Machine-learning estimates, not calculations

{"compound": "TiSi2(111) [Fddd] with a ZrN(100) [Fm-3m] overlayer", "method": "ML-estimated r2SCAN+rVV10", "work of interfacial separation [J/m2]": 1.8}
{"compound": "NaBr(100) [Fm-3m] with a RbDyO2(10-11) [R-3m] overlayer", "method": "ML-estimated r2SCAN+rVV10", "work of interfacial separation [J/m2]": 0.3}
{"compound": "BaWO4(101) [I41/a] with a TaSb2(001) [C2/m] overlayer", "method": "ML-estimated r2SCAN+rVV10", "remark": "this method failed a lab check: work of separation", "work of interfacial separation [J/m2]": 1.4}
{"compound": "HgPo(100) [Fm-3m] with an YH2(111) [Fm-3m] overlayer", "method": "ML-estimated r2SCAN+rVV10", "work of interfacial separation [J/m2]": 1.8}
{"compound": "CsBr(110) [Pm-3m] with a Ni3P(100) [I-4] overlayer", "method": "ML-estimated r2SCAN+rVV10", "remark": "this method failed a lab check: work of separation", "work of interfacial separation [J/m2]": 0.6}
{"compound": "BaCu2Se2(101) [Pnma] with a Co(10-10) [P63/mmc] overlayer", "method": "ML-estimated r2SCAN+rVV10", "remark": "this method failed a lab check: work of separation", "work of interfacial separation [J/m2]": 1.9}
{"compound": "Pm-3m LaZn(110) on I4/mmm Gd2BiO2(103)", "method": "ML-estimated r2SCAN+rVV10", "work of interfacial separation [J/m2]": 1.7}
{"compound": "HfB2(10-11) [P6/mmm] with a PtSn2(110) [Fm-3m] overlayer", "method": "ML-estimated r2SCAN+rVV10", "work of interfacial separation [J/m2]": 2.2}
{"compound": "BaSiF6(10-10) [R-3m] with a Mo3Si(100) [Pm-3n] overlayer", "method": "ML-estimated r2SCAN+rVV10", "remark": "this method failed a lab check: work of separation", "work of interfacial separation [J/m2]": 0.5}
{"compound": "Pm-3n Nb3Sn(100) on P4/nmm AgLaOS(102)", "method": "ML-estimated r2SCAN+rVV10", "remark": "this method failed a lab check: work of separation", "work of interfacial separation [J/m2]": 2.1}
{"compound": "InP(111)B [F-43m] with a Ti3AlC2(0001) [P63/mmc] overlayer", "method": "ML-estimated r2SCAN+rVV10", "remark": "this method failed a lab check: work of separation", "work of interfacial separation [J/m2]": 3.7}
{"compound": "C2/m TaSb2(001) on Pnma NiGe(001)", "method": "ML-estimated r2SCAN+rVV10", "work of interfacial separation [J/m2]": 2.7}
{"compound": "RuAl(100) [Pm-3m] with a Sn(100) [I41/amd] overlayer", "method": "ML-estimated r2SCAN+rVV10", "work of interfacial separation [J/m2]": 4.4}
{"compound": "Y2O3(110) [Ia-3] with an AlB2(10-11) [P6/mmm] overlayer", "method": "ML-estimated r2SCAN+rVV10", "remark": "this method failed a lab check: work of separation", "work of interfacial separation [J/m2]": 1.4}
{"compound": "FeP2(001) [Pnnm] with a CoGe2(201) [Cmce] overlayer", "method": "ML-estimated r2SCAN+rVV10", "remark": "this method failed a lab check: work of separation", "work of interfacial separation [J/m2]": 2.7}
{"compound": "Ho(10-10) [P63/mmc] with a FeNi3(100) [Pm-3m] overlayer", "method": "ML-estimated r2SCAN+rVV10", "work of interfacial separation [J/m2]": 3.8}